None of the values below was calculated or measured; each is a machine-learned estimate of what the named method would yield. Some random noise has been added.

If ML-r2SCAN is used for the Ni(111)/Bi2O3(-101) (bismite structure) boundary decorated with B at a coverage of 1/4 ML (remark: not checked against measurements), the resulting work of separation (relaxed, with the impurity staying on whichever surface gives the lower energy) is about 1.55 J/m2.
For interstitial Fe placed at the amorphous Al2Ti2O7-on-Si(001) interface (remark: an idealized interface; a learned potential made the glass), we find the ML-r2SCAN dopant segregation energy (best interface site relative to the semiconductor interior, negative if the interface is preferred) to be about -0.1 eV.
For ZrGe2 on SiGe(110) with the Na interstitial at the interface (remark: an idealized interface), the ML-r2SCAN minimum segregation energy (interface minus semiconductor interior, at the most favourable site) is about -1.98 eV.
According to ML-HSE06, the association energy (energy released on pairing, with all species neutral) for Bi occupying one W site directly beside the Sc adatom in monolayer WS2 equals 3.17 eV.
For reference, the ML-HSE06 neutral-interstitial binding energy for the Ag interstitial held at a vacant site bordered by four Sb in substitutional positions in Si (Fd-3m) is 2.37 eV.
For a system consisting of SiGe, ordered as zinc blende (the real alloy is random) containing the Ge monovacancy and the W_Ge substitutional defect as nearest neighbours (remark: all defects neutral), the ML-HSE06 defect-defect binding energy is 2.09 eV.
The ML-HSE06 functional places the pairwise binding energy for Ta on the Si sublattice and one C atom in an interstitial position in adjacent positions in the silicon lattice (remark: all defects neutral) at 2.61 eV.
